The numbers that follow are not calculations or measurements: all are machine-learned estimates of what the specified method would give. Some random noise has been added.

According to estimated DFT (r2SCAN), the relaxed separation work for Ni (001) deposited over a sheet density of 4.2e14 C atoms per cm² on SrF2 (111) (remark: not checked against measurements) equals about 0.3 J m⁻².
Note on As on the Ge sublattice at the boundary between Ge (110) and a film of Nb3Ge (remark: an idealized interface): interface segregation energy with estimated DFT (r2SCAN) is -1.39 eV.
Evaluating the impurity-modified work of separation for a layer of Al (001) on a substrate of β-gallia-type Ga2O3 (010) with 10.2 atoms of F per square nanometre sandwiched between them (remark: not checked against measurements) with estimated DFT (r2SCAN) gives 1.5 J m⁻².
Applied to Si2N2O (010) covered first with H at a coverage of 0.92 ML and then with Ag (111) (remark: this method failed its lab check), estimated r2SCAN+rVV10 gives the work of separation (relaxed, with the impurity staying on whichever surface gives the lower energy) as 0.48 J m⁻².
Our estimated r2SCAN+rVV10 estimate of the work of adhesion (energy per area to part the interface into relaxed surfaces, leaving the impurity where the energy is lower) for W (110) on PtCoO2 (11-20) with S at a coverage of 1.00 ML where the two meet (remark: this method has passed no lab check, and failed one on pairs that react) is about 1.4 J m⁻².
Within the estimated DFT (r2SCAN) approximation, the work of separation (relaxed, with the impurity staying on whichever surface gives the lower energy) for a layer of Cd (0001) on a substrate of tetragonal zirconia-type HfO2 (001) with Cl impurities at 5.6e14 cm⁻² sandwiched between them (remark: not checked against measurements) takes the value 0.5 J m⁻².
Applied to the interface between Cu (001) and TiSi-terminated Ti5Si3 (10-11) containing 12.3 B atoms per square nanometre (remark: this method has passed no lab check, and failed one on pairs that react), estimated r2SCAN+rVV10 gives the relaxed separation energy per unit area as 3.0 J m⁻².
The short answer is that the estimated DFT (r2SCAN) relaxed work of separation for an overlayer of Co (0001) on Pt-terminated PtCoO2 (0001) with C at a dose of 1.3e15 cm^-2 at the buried interface (remark: not checked against measurements) is 4.9 J m⁻².
For reference, the estimated DFT (r2SCAN) relaxed separation energy per unit area for the Ag (111)/α-cristobalite-type SiO2 (111) interface after the addition of 1.2e15 F atoms per square centimetre (remark: not checked against measurements) is 0.9 J m⁻².
Entry for a substitutional N atom at the interface of Ge (110) with an overlayer of LaGe (remark: an idealized interface): estimated DFT (r2SCAN) best-site segregation energy = -3.62 eV.
For the relaxed separation energy per unit area of Mo2C (111) covered first with 3/4 ML of H and then with Bi (0001) (remark: not checked against measurements), estimated DFT (r2SCAN) yields 0.83 J m⁻².
The work of separation (relaxed separated slabs minus the joined interface, per unit area, with the impurity on its preferred side) for Ru (0001) in contact with α-cristobalite-type SiO2 (101) across an interface containing 11.0 F atoms per square nanometre (remark: not checked against measurements), according to estimated DFT (r2SCAN), is 0.0 J m⁻².
Here the bulk-to-interface transfer energy (dopant energy at the best interface site minus that in the semiconductor) for a substitutional Sb atom located at the Si (111)/Pt2Sn3 (relaxed from COD 1522860) boundary (remark: an idealized interface) is given by estimated DFT (r2SCAN) as -0.95 eV.
